C16H11Cl2BiOS (space group P-1) | ML-r²SCAN+rVV10 | electron effective mass 4.5 electron masses
RuBi4Cl2 (space group I4/m) | ML-r²SCAN+rVV10 | electron effective mass 0.72 electron masses
Be2SeO (space group P-4m2) | ML-DFT-r2SCAN | electron effective mass 0.39 electron masses
AgPdF6 (space group P-1) | ML-DFT-r2SCAN | electron effective mass 9.9 electron masses
K2FeC4O4 (space group Fddd) | ML-DFT-r2SCAN | electron effective mass 5.9 electron masses
KIn2VO6 (space group C2/c) | ML-DFT-r2SCAN | electron effective mass 1.07 electron masses
V4Ga2Ag3S11 (space group Cm) | ML-r²SCAN+rVV10 | electron effective mass 5.0 electron masses
β-strontium monoaluminate (space group P6322) | ML-DFT-r2SCAN | electron effective mass 0.45 electron masses